Estimates, from a fitted model

# ML-estimated heat conductivity [W/(cm K)]; ML-estimated incompressibility [GPa]; ML-estimated melting point [K]
RbNa5Te3: 0.0159 18.9 1141
RuCoSb: 0.207 170 1443
ZrSiIn: 0.216 99 1699
Mo5Si0.51P2.49: 0.104 252 2035
Pr2HgS4: 0.0108 68 1583
C2/m Sc0.66Ga1.34Si2O7: 0.058 181 1856
Cs2KAs7: 0.0068 13.3 880
Fe4Zr3O10: 0.0358 157 1891
SrGeSe6Ga2: 0.0070 38.7 1126
Pnma IrFeAs: 0.0425 178 1370
MgSc10Te7Se9: 0.0176 52 1658
CaMgGeO4: 0.0368 97 1919
MnSeF4: 0.0137 37.7 743
Li2BaV2O7: 0.0191 47.2 1158
VOsSi: 0.064 244 2039
LiHo0.9Lu0.1F4: 0.0404 85 1130
Al0.06Pt0.94Si: 0.166 202 1437
KSmTe2: 0.0181 28.6 1545
Zr6Co0.97Sc0.03Al2: 0.117 100 1645
Cu0.11Li0.44Ag0.4InTe2: 0.0120 32.6 998
germanium carbide (No. 186): 4.43 197 1992
RuGeS (No. 14): 0.119 148 1426
MnP2Sn: 0.095 65 1030
Ag0.0015As1.9Cu0.0485Te2.9: 0.0105 32.0 649